## Ba5Cs5Te3Br7 (#206)
ML-DFT-HSE06 results
predicted band gap: 0.79 eV

## Co3Ga2P (#166)
ML-DFT-r2SCAN results
formation energy: -0.26 eV/atom